Estimated by a model fitted to DFT

{"compound": "gallium(III) nitride", "system": "H–Co defect pair (H_i–Co_i)", "method": "surrogate hybrid DFT (HSE06)", "binding energy E_b for (Co_i–H_i)^× formed from Co_i^• + H_i′ (energy released on pairing) [eV]": 1.14}